Formula & Space group & System & Method & Remark & Result \\
\hline
Ga4SnSe7 & Pc & Ga vacancy, in the growth that favours it most & ML-r2SCAN+rVV10 with HSE06 band edges & further charges may be stable & defect formation energy E^f for a mid-gap Fermi level 1.20 eV \\
trigonal Ca2Bi2Se5 & P-3m1 & lithium incorporated on the calcium sublattice, defect formation energy minimized over growth conditions & ML-r2SCAN+rVV10 with HSE06 band edges & further charges may be stable & defect formation energy E^f for a mid-gap Fermi level -0.23 eV \\
orthorhombic La2Se3 (lanthanum(III) selenide) & Fddd & interstitial bromine atom & an ML model of the study of a defect (r2SCAN, against HSE06's band edges) & further charges may be stable & defect formation energy at mid-gap under the most favorable growth conditions 1.42 eV \\
rhombohedral NaErS2 & R-3m & samarium incorporated on the erbium sublattice, defect formation energy minimized over growth conditions & ML-r2SCAN with HSE06 band edges & further charges may be stable & defect formation energy E^f for a mid-gap Fermi level 0.04 eV \\